Compound & Method & Interface energy [J/m²] \\
\hline
interface between Zr$_{2}$Si and 6H-SiC(000$\bar{1}$) & ML-r2SCAN & 1.60 \\
interface between NiSb and InAs(001) & ML-r2SCAN & 0.83 \\